Estimated by a model fitted to DFT

compound, case, method, result
4H-SiC, nearest-neighbor pair of Sn on the C site and Si substituting for C, ML-HSE06, charge-conserving binding energy for Si_C(0) + Sn_C(0) → Si_C–Sn_C(0) -0.16 eV
monoclinic ZrO2, 1NN complex of substitutional Sb on the Zr site with substitutional Zn on the Zr site, ML-HSE06, binding energy evaluated at the conduction band's bottom -0.04 eV
monoclinic HfO2, Fe_Hf-La_Hf complex, ML-HSE06, complex binding energy with E_F at mid-gap 0.09 eV
c-Si, Na at an interstitial site with a single Sb atom replacing Si as its nearest neighbour, ML-HSE06, defect-pair binding energy for Sb_Si(+1) + Na_i(+1) → Sb_Si–Na_i(+2) -0.39 eV